Estimates, from a fitted model

Columns: ML-estimated dielectric constant ε_∞; ML-estimated energy of formation [eV/at.]; ML-estimated energy gap [eV]
SrSe0.96S0.04 | 4.66, -2.3, 3.85
Li2HgI4 | 4.11, -1.0, 2.81
ZnBi2S4 (space group Fd-3m) | 10.0, -0.50, 1.21
Rb3Y2B3S9 | 4.12, -1.4, 3.24
Na3Cr2I9 | 4.76, -0.9, 1.44
Rb7NbN4 | 4.30, -0.36, 1.55
BiAsTeO2 | 14.5, -0.9, 0.74
Al0.5In0.5N | 5.1, -0.8, 2.86
ZnWS4 | 6.0, -0.60, 2.09
Al2NiS4 | 6.0, -1.1, 1.55
Ca3Ta2CuO9 | 4.29, -3.0, 2.78
CrGe2 | 30.7, -0.04, 0.36
Na3Ga3Te6Sb4Se6 | 9.7, -0.52, 1.18
Zn0.3Cd0.7S | 5.1, -0.8, 2.68
MgSn4Sb2As2 | 24.3, -0.19, 0.28
Sn2CN4 | 4.89, 0.06, 2.55
Ba6Zr3S8I13 | 4.62, -1.8, 1.99
Ba0.95B0.05F2 | 2.13, -4.1, 9.63
orthorhombic ErH3 (space group Pnma, No. 62) | 6.9, -0.62, 2.56
SrNdBr5 | 3.89, -2.3, 4.60
HgIn2S3.98Te0.02 | 7.2, -0.63, 1.73
MgRe2H8O4 | 3.50, -1.0, 4.18
TaI5 | 6.6, -0.47, 1.34
S2.4C0.6N4 | 3.61, 0.60, 3.48
Al0.5In0.5O | 5.9, -2.4, 1.94
TlGaCu5Se5 | 9.5, -0.34, 1.11
PbO0.85S0.15 | 6.5, -1.1, 1.80
Ba(ZnN)2 (space group I4/mcm) | 7.1, -0.46, 1.43
MnTlF5 | 2.80, -2.4, 2.78
Ag5LaO4 | 6.0, -1.1, 1.82
As2Ca3 | 7.3, -1.3, 1.56
cubic Na0.98Ag0.02Cl (space group Fm-3m, No. 225) | 2.29, -2.1, 7.51